Right, the ML-estimated electronic dielectric constant of La2Nd4ZrS11 is 7.5.
Hint: Si0.7B0.3Te has an ML-estimated ε_∞ of 11.0.